crystal  theory  remark  density [g/cm^3]
amorphous 48.1Nb₂O₅·37TiO₂·14.8ZrO₂  ML-r2SCAN+rVV10  a learned potential made the glass  4.4
amorphous Cu74B26 oxide  ML-r2SCAN+rVV10  a learned potential made the glass  4.7
amorphous B86Al14 oxide  ML-r2SCAN+rVV10  a learned potential made the glass  2.0
a-Ge₂₆Te₃₂Se₄₂  ML-r2SCAN+rVV10  a learned potential made the glass  4.7
amorphous Hf67Al20Zr10Ta3 oxide  ML-r2SCAN+rVV10  a learned potential made the glass  8.1
amorphous Ta47La33Nb20 oxide  ML-r2SCAN+rVV10  a learned potential made the glass  6.7
amorphous Sn64In14Ga12Zn10 oxide  ML-r2SCAN+rVV10  a learned potential made the glass  6.5
amorphous 49.5SiO₂·35.5PbO·7.5La₂O₃·7.5WO₃  ML-r2SCAN+rVV10  a learned potential made the glass  5.5
amorphous Ge47B37Si16 oxide  ML-r2SCAN+rVV10  a learned potential made the glass  2.9
a-In₁₂Sb₄₃Se₄₅  ML-r2SCAN+rVV10  a learned potential made the glass  5.6
a-Ge₂₃B₈Te₄₇S₂₂  ML-r2SCAN+rVV10  a learned potential made the glass  4.5
a-In₆₄Se₃₆  ML-r2SCAN+rVV10  a learned potential made the glass  6.1
amorphous Zr69B18Al13  ML-r²SCAN  a learned potential made the glass  5.9
Fe₄₄Ta₂₃Ga₁₉Mo₁₄ metallic glass  ML-r²SCAN  a learned potential made the glass  10.8
amorphous Pb50La31Hf19 oxide  ML-r2SCAN+rVV10  a learned potential made the glass  7.8
a-Sb₃₄Te₄₁Se₂₅  ML-r2SCAN+rVV10  a learned potential made the glass  5.6
a-Co₇₉Hf₁₄S₇  ML-r²SCAN  a learned potential made the glass  10.0
a-Al₀.₅₉Zr₀.₂₆Hf₀.₁Y₀.₀₅O₀.₇₂₁N₀.₆₃₉  ML-r2SCAN+rVV10  a learned potential made the glass  4.8
amorphous Zr70Ti14Al9Hf7 oxide  ML-r2SCAN+rVV10  a learned potential made the glass  5.5
a-Ge₃₅Te₃₄Se₃₁  ML-r2SCAN+rVV10  a learned potential made the glass  4.9
SiHfOxNy glass (Si:Hf = 89:11, O:N = 17:83)  ML-r2SCAN+rVV10  a learned potential made the glass  3.8
amorphous Si33Fe34Hf20B13  ML-r²SCAN  a learned potential made the glass  8.3
Zr₆₁Ni₁₄Cu₁₃Si₁₂ metallic glass  ML-r²SCAN  a learned potential made the glass  6.7
amorphous 80.2Al₂O₃·19.8MgO  ML-r2SCAN+rVV10  a learned potential made the glass  3.1
amorphous Nb74B15Ge11 oxide  ML-r2SCAN+rVV10  a learned potential made the glass  3.9
a-Al₀.₅₄Te₀.₄₆O₁.₂₈N₀.₃  ML-r2SCAN+rVV10  a learned potential made the glass  4.5
a-PO₁.₅₂₂N₀.₆₅₂  ML-r2SCAN+rVV10  a learned potential made the glass  2.7
Co₄₆W₁₈Si₁₁B₂₅ metallic glass  ML-r²SCAN  a learned potential made the glass  10.5
a-Sb₃₁S₆₉  ML-r2SCAN+rVV10  a learned potential made the glass  3.7
a-Si₀.₇₃Ca₀.₁₇Y₀.₁O₁.₂₉₅N₀.₃₂₄  ML-r2SCAN+rVV10  a learned potential made the glass  2.9
a-Si₈Sb₄₉P₈Te₃₅  ML-r2SCAN+rVV10  a learned potential made the glass  5.6
a-Ge₆As₅₂Te₄₂  ML-r2SCAN+rVV10  a learned potential made the glass  5.2